Estimates, from a fitted model

Each compound, then its ML-estimated Vickers hardness [GPa]
TmO₆: 2.6
PNi₁₅: 2.3
Li₃Ca₃BSb₄: 3.1
Ta₀.₉₇Tc₀.₀₃: 2.2
Si₀.₀₆Ga₁.₉₄Ti: 4.4
CeTc₂: 4.3
cubic NdNb₆ (Pm3̄m): 2.1
Zr(Fe3Sn2)2: 5.3